Crystal, Space group, Functional, Volume per atom [Å^3/atom]
NbRh9Y2, No. 123, ML-r²SCAN, 15.7
CaCl4CuLi, No. 14, ML-r²SCAN, 21.7
Ce4Na2Pb3Rb6Sc3Se18, No. 14, ML-r2SCAN+rVV10, 29.5
Al4C, P-43m, ML-r²SCAN, 14.8
Ca2O5Y2, No. 160, ML-r2SCAN+rVV10, 14.7
Ag24NiP7Te32, P1, ML-r2SCAN+rVV10, 28.8
Cd2MgTb3, No. 65, ML-r²SCAN, 26.6
YMg2AsC, P4/mmm, ML-r²SCAN, 18.0